In place of calculations or measurements, all entries below give a machine-learned model's estimate of what the named method would yield. Some random noise has been added.

Based on surrogate hybrid DFT (HSE06), the E_bind (isolated defects minus complex) for neutral defects for a Pt_i-Ti_La pair in hexagonal lanthanum(III) oxide is estimated at 2.1 eV.
According to surrogate hybrid DFT (HSE06), the binding energy of the complex for neutral defects (energy cost of separating the pair) for Be on B's site next to interstitial Zn in BN (F-43m) equals 7.3 eV.
Surrogate hybrid DFT (HSE06) binding energy (positive if they attract) (between neutral defects) for interstitial Au next to interstitial Mn in monoclinic HfO2 (P21/c): 3.13 eV.
The surrogate hybrid DFT (HSE06) result for the complex binding energy (neutral defects, isolated defects minus complex) of the complex formed by germanium-site cobalt and oxygen-site phosphorus in rutile GeO$_{2}$ (P4$_{2}$/mnm) is about 1.6 eV.
Using surrogate hybrid DFT (HSE06), we find that the binding energy for neutral defects (energy released on pairing) for Fe on Si's site next to Mo on Si's site in 4H-SiC (P63mc) is 1.2 eV.
Method: surrogate hybrid DFT (HSE06); property: binding energy (positive if they attract) (between neutral defects); structure: an Y–Co defect pair (Y_{Ga}–Co_{i}) in GaSb-I; value: 1.4 eV.
Method: surrogate hybrid DFT (HSE06); property: binding energy Eb (> 0 is attractive) for neutral pair from neutral constituents; structure: a complex of a Bi dopant on a Zr site and a Zr vacancy defect (BiZr–VZr) in zircon (ZrSiO4); value: 4.0 eV.
Our surrogate hybrid DFT (HSE06) estimate of the pairing energy (energy cost of separating the pair) for neutral pair from neutral constituents for the Te-Y pair (Te(O)–Y(N)) in Si2N2O (disilicon dinitride oxide) (#36) is 1.1 eV.
Using surrogate hybrid DFT (HSE06), we find that the binding energy for an added Au atom on top of the layer paired with an adsorbed Ti atom at nearest-neighbour distance in monolayer MoTe2 (remark: all defects neutral) is about 1.6 eV.
If you need the binding energy (positive if they attract) (between neutral defects) for the Mn–Mo complex (Mn_{i}–Mo_{i}) in anatase titania (I4_1/amd, no. 141), surrogate hybrid DFT (HSE06) gives 0.6 eV.
Question: For the N_i-W_Sr complex in antiferrodistortive strontium titanate, what is the binding energy (positive if they attract) (between neutral defects) in surrogate hybrid DFT (HSE06)? Answer: 5.6 eV.
Our surrogate hybrid DFT (HSE06) estimate of the association energy for neutral defects (energy released on pairing) for the Ru–Nb complex (Ru_La–Nbᵢ) in rhombohedral perovskite AlLaO₃ is 7.6 eV.
Using surrogate hybrid DFT (HSE06), we find that the E_bind (isolated defects minus complex) for neutral defects for the Si–As complex (Si_Se–As_Zn) in zinc-blende ZnSe (F4̄3m) is about 3.4 eV.
Using surrogate hybrid DFT (HSE06), we find that the binding energy (positive if they attract) (between neutral defects) for the Bi_C-Ti_i associate in 3C-SiC (F-43m) is 0.3 eV.
Note that the surrogate hybrid DFT (HSE06) binding energy (positive if they attract) (between neutral defects) for a Zn-for-In substitution next to an interstitial Sc atom in cubic In2O3 is about 4.0 eV.
